{"compound": "CdTe (001) with an Os overlayer", "method": "ML-DFT (r2SCAN)", "interface energy E_int [J/m²]": 2.07}